These calculated values have been blurred a little, so none is exact.

Applied to F as an interstitial at the interface of In0.5Ga0.5As on InP(001) (1.43×10¹⁴ per cm²), approximate r2SCAN gives the segregation energy E_seg from the InP interior as -0.20 eV.
At the approximate r2SCAN with HSE06 band edges level, the n-type Schottky barrier height for Ti₂In₅/6H-SiC(0001̄) (remark: this method failed its lab check) is 1.3 eV.
What does approximate r2SCAN+rVV10 with HSE06 band edges give for the n-type Schottky barrier height of zirconium pentatelluride (010) [Cmcm] on BaAu₂P₄(011) [Fddd] (remark: this method failed a lab check: a barrier's change between two metals on one substrate)? 1.11 eV.
Using approximate HSE06, we find that the energy change on moving the impurity from the interior of GaN to the interior of Al₀.₂₅Ga₀.₇₅N for Si in place of Al or Ga at the interface of Al0.25Ga0.75N on GaN(0001) (2.85×10¹⁴ per cm²) is about -0.04 eV.
Next is the As-on-Ge defect in atomic layer 3 (site 3, next to 3 Ge and 1 Si atoms) of the Si₀.₅Ge₀.₅/amorphous Ti₀.₃₃(Si,Ge)0.67 junction, sample 3, where approximate HSE06+SOC puts the bulk-to-site segregation energy at -0.4 eV.
Based on approximate r2SCAN+rVV10, the work of separation for molybdenum ditelluride (001) [P2₁/m]/Nb₄AlC₃(0001) [P6₃/mmc] is estimated at about 1.42 J m-2.
For reference, the approximate HSE06 binding energy E_b (Fermi level at the valence band maximum, positive if bound) for substitutional B paired with substitutional P (B_{Si}–P_{Si}) in diamond cubic silicon (Fd3̄m) is about 0.03 eV.
